Values estimated by a neural network:

Nb4AlGaC2 (space group I4mm), (213) surface | ML-DFT-r2SCAN | surface energy per unit area: 2.22 J m⁻²
CuUO2Cl4 (space group P-1), (001) surface | ML-DFT-r2SCAN | ionization energy: 7.80 eV
interface of NaSbO3 with KTaO3 on a (001) CaTiO3 substrate | an ML model of a dielectric-dependent hybrid with spin–orbit coupling (remark: this method failed a lab check) | conduction band offset of KTaO3 with respect to NaSbO3: 0.66 eV
amorphous HfSiO4 on Si | ML-r²SCAN with hybrid band edges (remark: a learned potential made the glass; this method failed a lab check) | conduction band offset (HfSiO4 relative to Si): 2.01 eV